Rough figures, taken from calculations and perturbed at random

1. α-GaN, C on N's site next to F on N's site: approximate HSE06 neutral complex dissociation energy 2.41 eV
2. monoclinic HfO2 (P21/c), nitrogen on the oxygen site next to a hydrogen atom at an interstitial site: approximate HSE06 (remark: the host may rearrange around N_O–H_i(+6); N_O–H_i(+6) may not be converged; N_O(+5) may not be converged) pair binding energy (N_O(+5) + H_i(+1) → N_O–H_i(+6)) -0.85 eV